# Estimates from a network trained on simulations for real and hypothetical materials (not calculations)

ML-r2SCAN+rVV10 with HSE06 band edges gives the PbS(110) (Fm-3m)/GaSb(110) (F-43m) heterojunction a valence offset (film less substrate) of -0.70 eV. ML-r2SCAN+rVV10 gives Cmc21 BaMgF4(010) on F-43m ZnTe(110) (remark: this method failed a lab check) a work of separation of 0.29 J/m². ML-DFT-r2SCAN gives the Rh/ZnS(001) interface an interface energy of 1.27 J/m². ML-r2SCAN+rVV10 gives RbScSnCl6 (No. 149) an estimated band gap of 3.24 eV. ML-DFT-r2SCAN gives a neutral Rb vacancy in RbDyHgTe3 (Cmcm) (Rb-rich) a formation energy of 3.20 eV. ML-DFT-r2SCAN predicts that Lu2Ta9In12Au3 (P-3m1) has a bulk modulus of 119 GPa. ML-DFT-r2SCAN gives Ca4Au3As (No. 139) a shear modulus of 26.4 GPa. ML-DFT-r2SCAN predicts that EuGdAlO4 (No. 107) has a formation energy of -3.45 eV per atom. ML-DFT-r2SCAN predicts that MnBeSiGe2MoN6 (P21/m) has a static dielectric constant of 14.0. ML-r2SCAN+rVV10 predicts that Ti at infinite dilution in antimony (No. 166) has a heat of solution from its element of 0.70 eV. ML-r2SCAN+rVV10 gives PtCeS4 (No. 166) (temperature: 300) a mean lattice thermal conductivity with one isotope of each element at 300 K by the Boltzmann equation in r2SCAN of 18.7 W/(m K). ML-r2SCAN+U predicts that Ca2V2O7 (P-1) has a bulk modulus of 77 GPa. ML-RPBE predicts that a (40-3) slab of Na3LiSn2O6 (No. 12) has an adsorption energy of H by RPBE of -0.02 eV. ML-r2SCAN+U gives Ca5Cr2Fe3Ge10O30 (No. 14) (remark: without LO-TO splitting) a highest zone-center phonon frequency of 875 cm⁻¹. ML-DFT-HSE06 predicts that a (111) slab of PbTi2O5 (No. 59) (from the bulk band edges) has an ionization potential of 6.56 eV. ML-DFT-r2SCAN gives Ag3Ga2InSe6 (No. 82) (remark: without LO-TO splitting) a highest zone-center phonon frequency of 247 cm⁻¹.